Machine-learning estimates, not calculations

- 4H-SiC (P63mc), In on Si's site next to Mg on Si's site: ML-estimated HSE06 hybrid DFT binding energy (positive if they attract) (Fermi level at the valence band's top) 0.15 eV